formula	symmetry	system	functional	ionization energy [eV]
KTaO3	R-3c	(01-18) surface	ML-r2SCAN	6.05
KYb2F7	Cmmm	(010) surface	ML-r2SCAN	6.30